Estimates from a network trained on simulations (not simulated directly)

P21/c ZnAs2(100) on P21/m Bi2In4S9(100); ML-r²SCAN+rVV10 (remark: this method failed a lab check); work of separation (WoS): 0.4 J/m^2
P4/nmm HfSiS(001)/Pna2$_1$ BiAlO$_3$(110) interface; ML-r²SCAN+rVV10 (remark: this method failed a lab check); work of separation (WoS): 0.6 J/m^2